Estimated by a model fitted to DFT

ML-estimated r2SCAN+rVV10 predicts that C2/m TaAs2(20-1) on Fm-3m LuN(100) (remark: this method failed a lab check: work of separation) has a work of separation of 1.3 J/m^2.
ML-estimated r2SCAN+rVV10 gives a R-3c TeO3(01-12)/R-3c InF3(10-11) stack a work of separation of 1.9 J/m^2.
ML-estimated r2SCAN+rVV10 predicts that a Fm-3m CaF2(111)/P-3m1 CaCd2As2(0001) stack has a work of separation of 0.33 J/m^2.
ML-estimated r2SCAN+rVV10 predicts that a P6/mmm BaAg5(10-10)/P2_1/c MoO2(10-1) stack has a work of separation of 1.47 J/m^2.